Output of a DFT surrogate for known or invented materials (not first-principles results).

When SrGa2As2S7 (R3) is calculated with ML-DFT-r2SCAN, the mn* parallel to the (001) plane is 0.97 m_0. We ran ML-DFT-r2SCAN on SnGe3S4 (R3) and found that its mn* parallel to the (001) plane is 0.69 m_0. We ran ML-r2SCAN+rVV10 on tetragonal NaCuTe (P4/nmm, No. 129) and found that its mn* parallel to the (001) plane is 0.156 m_0. When Ta2GeO6 (P42/mnm) is calculated with ML-DFT-r2SCAN, the mn* parallel to the (001) plane is 2.81 m_0. When trigonal KHgYCl₆ (P312, No. 149) is calculated with ML-r2SCAN+U+rVV10, the mn* parallel to the (001) plane is 0.86 m_0. We ran ML-r2SCAN+U on rhombohedral Gd₃VO₆ (R3̄, No. 148) and found that its mn* parallel to the (001) plane is 14.6 m_0. We ran ML-DFT-r2SCAN on rhombohedral CsSeF₆ (R3̄m, No. 166) and found that its mn* parallel to the (001) plane is 7.3 m_0. When rhombohedral Li₃ScSe₃ (R3̄, No. 148) is calculated with ML-DFT-r2SCAN, the mn* parallel to the (001) plane is 1.87 m_0. When tetragonal Sr₂Be₂Sb₂S (I4/mmm, No. 139) is calculated with ML-r2SCAN+rVV10, the mn* parallel to the (001) plane is 0.218 m_0. When EuCuTeF (P4/nmm) is calculated with ML-DFT-r2SCAN, the mn* parallel to the (001) plane is 0.39 m_0. We ran ML-r2SCAN+rVV10 on tetragonal Rb₂AgZnBr₅ (I4/mcm, No. 140) and found that its mn* parallel to the (001) plane is 0.38 m_0. When rhombohedral Sc₂(SO₄)₃ (R3̄c, No. 167) is calculated with ML-DFT-r2SCAN, the mn* parallel to the (001) plane is 8.8 m_0. We ran ML-r2SCAN+U on MgCrMoO6 (P42nm) and found that its mn* parallel to the (001) plane is 3.1 m_0. When BiAl2S4 (P4/nnc) is calculated with ML-DFT-r2SCAN, the mn* parallel to the (001) plane is 4.3 m_0. When rhombohedral ordered In₀.₅Ga₀.₅F₃ (R3̄, No. 148) is calculated with ML-DFT-r2SCAN, the mn* parallel to the (001) plane is 0.53 m_0. We ran ML-r2SCAN+U+rVV10 on trigonal CsMnRbCl₆ (P312, No. 149) and found that its mn* parallel to the (001) plane is 10.1 m_0. When tetragonal BeCdSi₂Sb₄ (I4̄, No. 82) is calculated with ML-DFT-r2SCAN, the mn* parallel to the (001) plane is 0.272 m_0. We ran ML-r2SCAN+rVV10 on rhombohedral Sr₂SeBr₂ (R3̄m, No. 166) and found that its mn* parallel to the (001) plane is 0.47 m_0. When trigonal CsMgAsCl₆ (P312, No. 149) is calculated with ML-r2SCAN+rVV10, the mn* parallel to the (001) plane is 2.07 m_0. We ran ML-r2SCAN+rVV10 on KHoS2 (R-3m) and found that its mn* parallel to the (001) plane is 0.49 m_0. When rhombohedral BaMnSc₂O₆ (R3̄, No. 148) is calculated with ML-r2SCAN+U, the mn* parallel to the (001) plane is 3.9 m_0. We ran ML-r2SCAN+U on rhombohedral PBO₃ (R3̄c, No. 167) and found that its mn* parallel to the (001) plane is 1.36 m_0. When tetragonal ZnIn₂Se₄ (I4̄, No. 82) is calculated with ML-r2SCAN+rVV10, the mn* parallel to the (001) plane is 0.149 m_0. When tetragonal Y₅AgTe₈ (I4̄, No. 82) is calculated with ML-r2SCAN+rVV10, the mn* parallel to the (001) plane is 0.79 m_0.